Surrogate-model predictions

Formula & System & Method & Remark & Ε(-1/-2) referenced to the valence band edge [eV] \\
\hline
bulk 2H-WS2 & Si on W's site next to Ta on W's site & ML-predicted HSE06 & shallow levels aren't counted & 0.81 \\